Estimates, from a fitted model

Columns: ML-estimated thermal conductivity [W/(m K)]; ML-estimated hardness [GPa]; ML-estimated heat of formation [eV/atom]; ML-estimated Debye temperature [K]; ML-estimated average atomic volume [Å³]
NdS$_2$Se, 2.71 2.4 -1.54 242 23.0
WLa$_2$O$_5$ (I4/m), 3.05 7.7 -3.22 367 14.86
Ca0.75Sr0.25TiO3, 3.08 9 -3.46 614 11.42
AgIn$_2$NaS$_4$, 1.23 1.5 -0.79 227 22.4
Eu2Si2O7, 4.99 9 -3.37 429 12.97
Sb$_2$Se$_{0.2}$S$_{2.8}$ (Pnma), 0.98 0.9 -0.28 211 24.5
Tl$_3$Sb$_5$Se$_9$, 0.63 0.43 -0.30 148 28.5
In$_8$Ag$_4$Y, 23.7 2.6 -0.21 207 22.0
CuAs$_2$, 12.7 5.0 -0.07 296 18.39
Zn$_3$BaSiSb$_2$P$_2$, 1.68 3.9 -0.46 267 23.9
Rb$_{1.8}$K$_{0.2}$SeO$_4$, 1.02 1.2 -1.64 230 18.86
Ba$_{0.85}$Sr$_{0.15}$H$_2$O$_2$, 1.98 2.2 -1.97 280 12.73
C0.85Au0.15, 52 13 0.33 383 11.36
BaNi$_{1.9}$Co$_{0.1}$As$_2$, 12.6 3.8 -0.71 240 19.94
Cs$_2$Na$_{0.08}$InAg$_{0.92}$Cl$_6$, 0.62 1.2 -1.70 182 29.0
CoTiS$_3$ (P4mm), 2.89 2.7 -1.06 326 17.41